Learned estimates of DFT results for known or invented materials (not calculations).

| formula | method | remark | electron Schottky barrier [eV] |
|---|---|---|---|
| WB2/β-Ga2O3(100) Schottky junction | ML-r2SCAN with HSE06 band edges | this method failed a lab check | 0.3 |